{"formula": "ScCa2Ni", "sg": "Cmcm", "xc": "ML-r2SCAN meta-GGA", "mean sound speed [km/s]": 2.56}
{"formula": "Fe2NiAg", "sg": "P4/mmm", "xc": "ML-r2SCAN meta-GGA", "mean sound speed [km/s]": 2.80}
{"formula": "La3SnZr2", "sg": "Immm", "xc": "ML-r2SCAN+rVV10", "mean sound speed [km/s]": 2.24}
{"formula": "Ba3Ca4NdMg4Bi8", "sg": "Cmc2_1", "xc": "ML-r2SCAN+rVV10", "mean sound speed [km/s]": 2.14}
{"formula": "La4Zr3ZnCo6Ge7", "sg": "P42/mmc", "xc": "ML-r2SCAN meta-GGA", "mean sound speed [km/s]": 3.08}
{"formula": "RhGe2Ga5", "sg": "I4/mmm", "xc": "ML-r2SCAN meta-GGA", "mean sound speed [km/s]": 2.24}
{"formula": "Mg2GeS", "sg": "P4/m", "xc": "ML-r2SCAN meta-GGA", "mean sound speed [km/s]": 3.23}
{"formula": "OSrZn", "sg": "Immm", "xc": "ML-r2SCAN meta-GGA", "mean sound speed [km/s]": 2.89}
{"formula": "Pr2Rh3Os", "sg": "R-3m", "xc": "ML-r2SCAN meta-GGA", "mean sound speed [km/s]": 2.38}
{"formula": "MgTeO4", "sg": "Pnma", "xc": "ML-r2SCAN meta-GGA", "mean sound speed [km/s]": 3.84}
{"formula": "C10H10Br2N2", "sg": "P-1", "xc": "ML-r2SCAN+rVV10", "mean sound speed [km/s]": 1.83}
{"formula": "Cs9TaNi6F24", "sg": "I4/mmm", "xc": "ML-r2SCAN meta-GGA", "mean sound speed [km/s]": 2.34}
{"formula": "ordered Sn2.4Ge1.6As3Se", "sg": "Fmm2", "xc": "ML-r2SCAN meta-GGA", "mean sound speed [km/s]": 2.36}
{"formula": "LaZn", "sg": "C2", "xc": "ML-r2SCAN meta-GGA", "mean sound speed [km/s]": 1.81}
{"formula": "Ca2NiP2", "sg": "C2/m", "xc": "ML-r2SCAN meta-GGA", "mean sound speed [km/s]": 4.07}
{"formula": "PtMnO4", "sg": "P2/m", "xc": "ML-r2SCAN+rVV10", "mean sound speed [km/s]": 3.90}
{"formula": "Ca2Ni3SiGa4", "sg": "P-4m2", "xc": "ML-r2SCAN meta-GGA", "mean sound speed [km/s]": 2.68}
{"formula": "Y2NiAuAl4", "sg": "Amm2", "xc": "ML-r2SCAN meta-GGA", "mean sound speed [km/s]": 3.64}
{"formula": "PdRhTe4", "sg": "P2/m", "xc": "ML-r2SCAN+rVV10", "mean sound speed [km/s]": 2.07}
{"formula": "Pb3V2O8", "sg": "C2", "xc": "ML-r2SCAN meta-GGA", "mean sound speed [km/s]": 1.98}
{"formula": "Ca2V2O7", "sg": "P-1", "xc": "ML-r2SCAN meta-GGA", "mean sound speed [km/s]": 3.75}
{"formula": "SrMgAg2", "sg": "P-62m", "xc": "ML-r2SCAN meta-GGA", "mean sound speed [km/s]": 2.01}
{"formula": "CaPdSb2", "sg": "P4/nmm", "xc": "ML-r2SCAN meta-GGA", "mean sound speed [km/s]": 2.17}
{"formula": "Ca3Al2Si3O12", "sg": "Ia-3d", "xc": "ML-r2SCAN meta-GGA", "mean sound speed [km/s]": 6.06}
{"formula": "MgFe2Cu", "sg": "Immm", "xc": "ML-r2SCAN meta-GGA", "mean sound speed [km/s]": 3.30}
{"formula": "SrCo2GeP", "sg": "I4mm", "xc": "ML-r2SCAN meta-GGA", "mean sound speed [km/s]": 3.32}
{"formula": "C2H8I3CuNO", "sg": "P-1", "xc": "ML-r2SCAN+rVV10", "mean sound speed [km/s]": 1.52}
{"formula": "CdSn3Se4", "sg": "I4_1/amd", "xc": "ML-r2SCAN+rVV10", "mean sound speed [km/s]": 2.28}
{"formula": "Li2CrPN", "sg": "P4/mmm", "xc": "ML-r2SCAN meta-GGA", "mean sound speed [km/s]": 5.22}
{"formula": "CaMg2O4", "sg": "P1", "xc": "ML-r2SCAN+U", "mean sound speed [km/s]": 4.89}
{"formula": "Au2Ni8P", "sg": "Amm2", "xc": "ML-r2SCAN meta-GGA", "mean sound speed [km/s]": 2.49}
{"formula": "Ba3Li6O12S2", "sg": "P-3", "xc": "ML-r2SCAN meta-GGA", "mean sound speed [km/s]": 3.16}